Surrogate-model predictions for real and hypothetical materials (not simulated directly).

When the junction between GaP and GaAs₀.₂₅Sb₀.₇₅ on a (001) InP substrate is calculated with ML-HSE06 + SOC (remark: this method failed a lab check), the valence-band edge of GaP above that of GaAs₀.₂₅Sb₀.₇₅ is -0.68 eV.
When Cr₇Te₃Br₃ [Cm, #8] is calculated with ML-r²SCAN, the mean linear CTE at 300 K is 20.1 10⁻⁶/K.
We ran ML-r²SCAN on TcTa₁₇Li₁₈O₃₆ [P3m1, #156] and found that its formation energy per atom is -2.52 eV/atom.
When the (001) surface plane of GaMoRu₂ [P4/mmm, #123] is calculated with ML-r²SCAN, the surface energy γ is 2.25 J/m^2.
We ran ML-r2SCAN+rVV10 on InPS₄ [P-1, #2] (remark: without LO-TO splitting) and found that its top zone-centre optical mode is 581 1/cm.
When Ti migration by the vacancy mechanism in Ti2V4O9 [P-1] (charge: 2, path: the easiest) is calculated with ML-r2SCAN+U on a learned potential's paths, the barrier height for migration is 1.83 eV.
We ran ML-r2SCAN with HSE06 band edges on Nb₃Pb in contact with ZnSe(001) (remark: this method failed a lab check) and found that its electron barrier height is 1.15 eV.
When monolayer SnSe2 on Pb(100) is calculated with ML-r2SCAN+rVV10 with HSE06 band edges (remark: this method failed a lab check), the electron barrier height is 0.06 eV.